Estimates from a network trained on simulations for real and hypothetical materials:

When Fm-3m SnTe(111) on P-3m1 SnSe2(0001) is calculated with ML-r²SCAN+rVV10 with HSE06 band edges, the valence band offset (SnTe relative to SnSe$_2$) is 1.27 eV.
When Cs4Nb7Se14 (space group Pm) is calculated with ML-r2SCAN, the bulk modulus B is 37.8 GPa.
We ran ML-r2SCAN on La$_5$Al$_9$B$_6$N$_{20}$ (space group P1, #1) and found that its mean κ$_{lat}$ at room temperature with no phonon–isotope scattering (r2SCAN phonon BTE) is 6.6 W m-1 K-1.
When indium phosphide (001) covered by CaGe is calculated with ML-r2SCAN, the energy per unit interface area is -0.31 J m⁻².